Surrogate-model predictions

[ML-estimated HSE06] bulk 2H-MoS2, Ti_Mo-Ti_Mo pair: binding energy evaluated at the conduction band's bottom = -1.51 eV
[estimated HSE06] θ-Al2O3, nearest-neighbor pair of a zinc atom occupying an aluminum site and a strontium atom occupying an aluminum site: charge-conserving binding energy for Sr_Al(0) + Zn_Al(0) → Sr_Al–Zn_Al(0) = 0.71 eV
[estimated HSE06] zincite (ZnO), complex of a vacant O site and interstitial Zn: fixed-charge binding energy for v_O(0) + Zn_i(+2) → v_O–Zn_i(+2) = 0.85 eV
[ML-predicted HSE06] monoclinic ZrO2 (P21/c), complex of Ge substituting for Zr and P at an O site: binding energy (positive if they attract) (Ge_Zr(-2) + P_O(-1) → Ge_Zr–P_O(-3)) = 0.11 eV
[surrogate HSE06] wurtzite AlN (P63mc), Sc_Al-Te_N pair: binding energy of the 0 complex = 0.54 eV
[ML-predicted HSE06] diamond cubic Si (Fd-3m), interstitial H next to interstitial vanadium (V, which isn't a vacancy): E_b (E_F at the CBM, isolated defects minus complex) = 1.69 eV
[ML-predicted HSE06] zircon-type HfSiO4, As_Si-B_Hf pair: energy lowering upon pairing, As_Si(+1) + B_Hf(+1) → As_Si–B_Hf(+2) = 0.18 eV
[ML-estimated HSE06] zinc-blende SiGe, interstitial K paired with a Si_i interstitial, an ordered alloy: binding energy with the Fermi level at the conduction band's bottom = 0.54 eV
[ML-predicted HSE06] rhombohedral LaAlO3 (R-3c), nearest-neighbour configuration of the Cl_O substitutional defect and one Mn atom in place of a host Al atom: pair binding energy for a Fermi level at the valence band's top = -0.27 eV
[ML-estimated HSE06] bulk 2H-WS2, one Sn atom in place of a host W atom and the Li_i defect side by side: binding energy evaluated at mid-gap = 1.03 eV
[ML-estimated HSE06] bixbyite Sc2O3, carbon atom occupying a scandium site next to a scandium vacancy: binding energy, neutral complex from neutral partners = 4.37 eV
[ML-HSE06] HfZrO4 (Pc), interstitial Na beside interstitial Fe, an ordered alloy: binding energy at E_F = the conduction band's bottom = 0.32 eV
[ML-predicted HSE06] diamond-cubic Ge, chromium atom occupying a germanium site next to a chromium interstitial: pair binding energy for a Fermi level at mid-gap = 0.62 eV
[ML-predicted HSE06] crystalline InGaZnO4, with Ga and Zn ordered in rows, Ag on the In sublattice adjacent to a single F interstitial: binding energy evaluated at mid-gap = 0.18 eV
[ML-estimated HSE06] 3C-SiC, P substituting for Si next to a V_C vacancy: binding energy of the pair in charge state +2 = 0.28 eV
[estimated HSE06] CuAu-I ordered InGaAs2, Na on Ga's site next to Nb on In's site, an ordered alloy: energy gain upon Na_Ga(-2) + Nb_In(+2) → Na_Ga–Nb_In(0) = 1.14 eV